Surrogate-model predictions

α-quartz SiO$_{2}$, $\mathrm{C_{i}}$–$\mathrm{Li_{Si}}$ complex | ML-predicted DFT-HSE06 (remark: shallow levels aren't counted) | acceptor level (0/1−) above E$_{v}$ 3.29 eV
corundum (Al$_{2}$O$_{3}$), $\mathrm{Cu_{Al}}$–$\mathrm{Be_{Al}}$ complex | surrogate DFT-HSE06 (remark: shallow levels aren't counted) | double acceptor level (1−/2−) above E$_{v}$ 2.06 eV
monoclinic HfO$_{2}$ in P2$_{1}$/c, $\mathrm{Mo_{Hf}}$–$\mathrm{C_{O}}$ complex | surrogate DFT-HSE06 (remark: shallow levels aren't counted) | transition level (8+/6+) above E$_{v}$ 1.31 eV